Estimates, from a fitted model

For each compound: ML-estimated atomic volume [Å³]; ML-estimated point of fusion [K]; ML-estimated Debye temperature [kelvin]
MoH14C4I5O2: 15.75 450 160
Cs3Yb2Br9: 36.6 980 120
Ta5P4Sn4: 18.20 1600 280
Li<sub>3</sub>InP<sub>2</sub>: 17.66 1300 440
Te<sub>3</sub>Sr<sub>2</sub>O<sub>8</sub>: 17.32 1200 260
Te8HIrN2Cl6O3: 25.1 570 150
Tl<sub>2</sub>TcCl<sub>6</sub>: 26.3 770 150
VFeH2Se5: 19.45 720 190
Cs2MnAgS4 [Fddd]: 29.9 1000 160
Ag2S5: 21.1 660 200
DyBS<sub>3</sub>: 19.15 1400 320
NaAg<sub>2</sub>PS<sub>4</sub>: 21.5 950 230
Sr<sub>3</sub>In<sub>4</sub>Ir<sub>8</sub>: 19.88 1700 210
TiCPb<sub>2</sub>F<sub>6</sub>: 15.85 730 180
AsTeS<sub>2</sub>F<sub>6</sub>: 18.73 420 180
Pr2RbSb3: 34.5 1500 180